monolayer PtTe2 on Cd(10-10) by ML-r2SCAN+rVV10 with HSE06 band edges (remark: this method failed a lab check) => Schottky barrier height for electrons 0.7 eV
HgSe (mercury selenide) (space group P3_221), F at the Se position (F_{Se}), in the growth that favours it most by ML-r2SCAN+rVV10 with HSE06 band edges (remark: further charges may be stable) => formation energy for E_F in the middle of the band gap 0.8 eV